Surrogate-model predictions

tetragonal SrTiO3 (I4/mcm), Be on Ti's site next to In on Sr's site; ML-estimated DFT-HSE06 (remark: shallow levels aren't counted); transition level above valence band (+1/-1) 0.87 eV
CuAu-I ordered As2GaIn, Cu_Ga-Nb_In pair, compositionally ordered alloy; ML-DFT-HSE06; binding energy (positive if they attract) (Cu_Ga(-2) + Nb_In(+2) → Cu_Ga–Nb_In(0)) 1.07 eV
HfSiO4 (I41/amd), Ag migration by the interstitial mechanism, zircon-type, charge +2; ML-estimated DFT-r2SCAN; migration barrier 0.25 eV
zinc-blende SiGe (F-43m), Be on Si's site next to Pd on Ge's site, an ordered alloy; estimated DFT-HSE06; binding energy (positive if they attract) (Be_Si(-2) + Pd_Ge(+1) → Be_Si–Pd_Ge(-1)) 1.03 eV
HfO4Zr (Pc, No. 7), S_O-Ti_Zr pair, compositionally ordered alloy; ML-predicted DFT-HSE06; binding energy (positive if they attract) (between neutral defects) 0.69 eV
InGaZnO4 (P2/m), As on O's site next to Zn on Ga's site, an ordered alloy; ML-DFT-HSE06 (remark: shallow levels aren't counted); transition level above valence band (-1/-2) 2.81 eV
4H-CSi, Sn_C-Y_C pair; estimated DFT-HSE06 (remark: shallow levels aren't counted); transition level above valence band (0/-1) 2.21 eV
alpha-Al2O3 (R-3c), B on Al's site next to La on Al's site; ML-DFT-HSE06 (remark: shallow levels aren't counted); transition level above valence band (-2/-4) 8.04 eV
zircon-type O4SiZr, Ba_Si-Se_O pair; ML-predicted DFT-HSE06; binding energy (positive if they attract) (Ba_Si(-2) + Se_O(0) → Ba_Si–Se_O(-2)) 0.54 eV
monoclinic HfO2 (P2_1/c, No. 14), Mg_Hf-Be_i pair; surrogate DFT-HSE06; binding energy (positive if they attract) (Mg_Hf(0) + Be_i(+2) → Mg_Hf–Be_i(+2)) 0.6 eV
zinc-blende GaSb, H_i-Mn_i pair; estimated DFT-HSE06; binding energy (positive if they attract) (Fermi level at the valence band's top) 0.35 eV
monoclinic O2Zr (P2_1/c, No. 14), Vac_O-Vac_O pair; ML-predicted DFT-HSE06; binding energy (positive if they attract) (v_O(-1) + v_O(-1) → v_O–v_O(-2)) 0.21 eV
wurtzite GaN (P6_3mc, No. 186), Cl_N-Ti_Ga pair; estimated DFT-HSE06; binding energy (positive if they attract) (Cl_N(+2) + Ti_Ga(0) → Cl_N–Ti_Ga(+2)) 0.42 eV
hexagonal BN, Ba_B-Si_B pair; ML-predicted DFT-HSE06; binding energy (positive if they attract) (Fermi level at the valence band's top) 0.19 eV
wurtzite OZn, Be_Zn-Sr_Zn pair; ML-estimated DFT-HSE06; binding energy (positive if they attract) (Be_Zn(0) + Sr_Zn(0) → Be_Zn–Sr_Zn(0)) 0.32 eV
O3Sc2 (Ia-3, No. 206), interstitial Pt diffusion, bixbyite, q = +2; surrogate DFT-HSE06; migration barrier 1.84 eV
cubic AsB (F-43m, No. 216), P_B-Si_As pair; ML-DFT-HSE06 (remark: shallow levels aren't counted); transition level above valence band (+1/0) 1.53 eV
diamond-cubic Ge (Fd-3m), S on Ge's site next to interstitial Li; ML-estimated DFT-HSE06 (remark: shallow levels aren't counted); transition level above valence band (+1/-1) 0.73 eV
c-Si, F_i-Ni_i pair; ML-DFT-HSE06; binding energy (positive if they attract) (F_i(-1) + Ni_i(0) → F_i–Ni_i(-1)) 0.36 eV
rutile O2Sn, C_Sn-K_Sn pair; ML-predicted DFT-HSE06; binding energy (positive if they attract) (C_Sn(0) + K_Sn(-3) → C_Sn–K_Sn(-3)) 1.26 eV
wurtzite AlN (P63mc), Sn on Al's site next to interstitial Cl; ML-DFT-HSE06 (remark: shallow levels aren't counted); transition level above valence band (+2/+1) 2.41 eV
zinc-blende AsGa, Li_Ga-Si_Ga pair; ML-estimated DFT-HSE06; binding energy (positive if they attract) (Li_Ga(-2) + Si_Ga(+1) → Li_Ga–Si_Ga(-1)) 0.63 eV
2H-Se2W (P6_3/mmc, No. 194), Li_W-O_Se pair; ML-predicted DFT-HSE06 (remark: shallow levels aren't counted); transition level above valence band (0/-1) 0.31 eV
wurtzite BeO (P63mc), P on O's site next to interstitial F; ML-estimated DFT-HSE06; binding energy (positive if they attract) (P_O(+1) + F_i(0) → P_O–F_i(+1)) 3.4 eV